# Learned estimates of DFT results for materials that may not exist (not simulated directly)

When the (210) surface of Yb7DyCo4Ta4O24 (space group P-43m) is calculated with ML-DFT-r2SCAN, the surface energy per unit area is 1.28 J/m². When a Zr4Ti4Ni3Ir3Ru2(013) slab (space group Amm2, No. 38) is calculated with ML-DFT-r2SCAN, the surface energy per unit area is 2.28 J/m².